Estimated by a model fitted to DFT

At the ML-r²SCAN+rVV10 level, P63/mmc C(0001) on Pnma ThSe2(001) (remark: this method failed a lab check: work of separation) shows a work per unit area to separate the interface into two free surfaces of 0.33 J/m2.
At the ML-r²SCAN+rVV10 level, B2 YAg(110) on a perovskite KMgH3(110) substrate (remark: this method failed a lab check: work of separation) shows a work per unit area to separate the interface into two free surfaces of 1.09 J/m2.
According to ML-r²SCAN+rVV10, hexagonal TaB2(10-12) on a tetragonal GeO2(100) substrate (remark: this method failed a lab check: work of separation) has a work per unit area to separate the interface into two free surfaces of 2.08 J/m2.
At the ML-r²SCAN+rVV10 level, P4/nmm ZrSiS(001) on Pm-3m TbHg(110) shows a work per unit area to separate the interface into two free surfaces of 1.52 J/m2.
According to ML-r²SCAN+rVV10, Fd-3m SrPd2(110) on Fm-3m SrF2(110) (remark: this method failed a lab check: work of separation) has a work per unit area to separate the interface into two free surfaces of 0.78 J/m2.
At the ML-r²SCAN+rVV10 level, α-Ti3AlC2(0001) on a cubic SrTiO3(100) substrate (remark: this method failed a lab check: work of separation) shows a work per unit area to separate the interface into two free surfaces of 3.19 J/m2.
According to ML-r²SCAN+rVV10, Pm-3n V3Sn(110) on F-43m NiMnSb(110) has a work per unit area to separate the interface into two free surfaces of 3.75 J/m2.
According to ML-r²SCAN+rVV10, orthorhombic IrGe(011) on a CrB-type TaB(111) substrate has a work per unit area to separate the interface into two free surfaces of 3.77 J/m2.
According to ML-r²SCAN+rVV10, orthorhombic Ba2ZnSb2(010) on a cubic KCl(100) substrate has a work per unit area to separate the interface into two free surfaces of 0.28 J/m2.
According to ML-r²SCAN+rVV10, P4/mmm NbRu(101) on F-43m GaP(110) (remark: this method failed a lab check: work of separation) has a work per unit area to separate the interface into two free surfaces of 2.91 J/m2.
At the ML-r²SCAN+rVV10 level, tetragonal ZrO2(100) on a monoclinic Nb2O5(111) substrate shows a work per unit area to separate the interface into two free surfaces of 1.75 J/m2.
At the ML-r²SCAN+rVV10 level, rhombohedral Y2C(0001) on an orthorhombic Bi2SiO5(110) substrate (remark: this method failed a lab check: work of separation) shows a work per unit area to separate the interface into two free surfaces of 3.45 J/m2.
According to ML-r²SCAN+rVV10, Im-3m Fe(110) on F-43m BeS(111)A (remark: this method failed a lab check: work of separation) has a work per unit area to separate the interface into two free surfaces of 1.49 J/m2.
According to ML-r²SCAN+rVV10, orthorhombic V3B4(112) on a fcc Th(100) substrate has a work per unit area to separate the interface into two free surfaces of 3.19 J/m2.
According to ML-r²SCAN+rVV10, La(111) on CeO2(110) (fluorite structure) (remark: this method failed a lab check: a work of adhesion's change between two substrates) has a reversible work per unit area to separate the interface into two free surfaces of 2.62 J/m2.
At the ML-r²SCAN+rVV10 level, cubic LuMg(100) on a rhombohedral BaTiF6(10-10) substrate (remark: this method failed a lab check: work of separation) shows a work per unit area to separate the interface into two free surfaces of 1.73 J/m2.